Properties predicted by machine learning for materials that may not exist (not calculations):

Formula  Space group  System  Theory  Remark  Result
Cs2RbPaO4 (cesium rubidium protactinium oxide)  P2/m, No. 10  -  ML-HSE06  -  estimated energy band gap 3.88 eV
ZrTaFeSiGe2  P21/m  neutral Si vacancy, Si-rich  ML-r2SCAN  -  defect formation enthalpy ΔH_f 1.58 eV
C2/c MgGeO3(110)/P4mm BaTiO3(100) junction  -  -  ML-r2SCAN+rVV10 with HSE06 band edges  -  valence band discontinuity ΔE_v (positive if higher in MgGeO3) -0.62 eV
SrV3O8 (strontium vanadium oxide)  P-1, No. 2  -  ML-HSE06  -  estimated energy band gap 2.51 eV
junction between AlAs1−xPx (x = 0.4375) and AlxGa1−xAs (x = 0.6875) grown on In0.25Al0.75As(001)  -  -  ML-HSE06+SOC  this method failed a lab check  valence band discontinuity ΔE_v (positive if higher in AlAs0.5625P0.4375) -0.29 eV
Zr4N5  I4/m  -  ML-r2SCAN  -  bulk modulus K 217 GPa
I-42d AgAlSe2(110) on P-3m1 CaMg2N2(0001)  -  -  ML-r2SCAN+rVV10  this method failed a lab check  W_sep 0.89 J/m²
DyCoIn  P-62m  (10-10) surface  ML-r2SCAN  -  surface energy γ 1.35 J/m²
junction between In0.5Al0.1875Ga0.3125As and ZnSe grown on MgS(001)  -  -  ML-HSE06+SOC  this method failed a lab check  valence band discontinuity ΔE_v (positive if higher in In0.5Al0.1875Ga0.3125As) 0.99 eV
Ba2GaNbO6 (barium gallium niobium oxide)  Fm-3m, No. 225  I-for-O substitution  ML-HSE06  further charges may be stable  trap level E_t − E_v (0/+) 3.93 eV
Cd4Te3Se  P-43m, No. 215  interstitial H atom  ML-HSE06  further charges may be stable  trap level E_t − E_v (0/+) 1.38 eV
amorphous Al52Ca33P15 oxide  -  -  ML-r2SCAN+rVV10  a learned potential made the glass  E-modulus 88 GPa